ML-r2SCAN gives a neutral missing Cu atom (v$_{\mathrm{Cu}}$) in BiCu$_3$S$_4$ (I$\bar{4}$2m) (Cu-rich growth conditions) a formation energy of 1.03 eV.

ML-r2SCAN predicts that Na$_3$TeO (Pm$\bar{3}$m) has an estimated band gap of 0.00 eV.